Estimates, from a fitted model

For each compound: ML-estimated volume per atom [Å³]; ML-estimated formation enthalpy [eV/atom]; ML-estimated characteristic Debye temperature [K]
B3F8: 13.43 -2.98 220
intermetallic AlK3Y5: 40.1 -0.08 180
cadmium lithium rubidium selenide (CdLiRbSe2): 26.8 -1.16 210
TiTa2Se6: 21.8 -1.00 200
Mg57Ru13: 19.72 -0.07 350
K6P4Pb3S16: 26.2 -0.86 190
H10PdF3N2Cl2: 10.39 -0.89 270
NWF7: 15.43 -2.01 160
intermetallic Ti5Sr24: 47.6 0.09 140
K3As7 (Pbca): 31.3 -0.37 170
intermetallic Zr0.94Hf0.06: 23.2 -0.07 270
CsCeH2Se2S9: 24.8 -0.63 170
strontium europium cobalt oxide (SrEu2Co2O6): 12.84 -2.59 370
CeP2Pt2: 17.32 -1.11 260
zinc germanide (Zn3Ge): 16.57 0.00 270
Li3Ca0.13Sr0.87MnN3: 11.66 -0.73 510
CsO10V4: 14.29 -2.41 350
Ca0.873Sr0.097Ti0.52Si1.5O5: 11.94 -3.28 610
Na3SiO4F3: 12.24 -2.30 450
NdCrS4: 20.1 -1.39 340
CFH2O3SSn: 13.29 -1.23 240
Sm2Te3.4Ti0.6O11: 14.93 -2.21 310
lithium titanium lanthanum oxide (Li2Ti3La4O12): 12.23 -3.45 460
K2GeO3: 17.18 -2.08 330
NH6SiInC2Cl2: 14.28 -0.46 210
Cs2TlI5: 47.5 -1.09 90
CaHBr3O9: 14.64 -0.57 260
ScAlB2O6 (R-3, #148): 8.87 -3.22 840
ErCuP2 (P4/nmm): 16.66 -0.94 310
H7C4NCl2O2: 10.76 -0.37 280
Nd2Si3Au: 20.9 -0.83 350
niobium hydride (Nb4H): 14.95 -0.06 310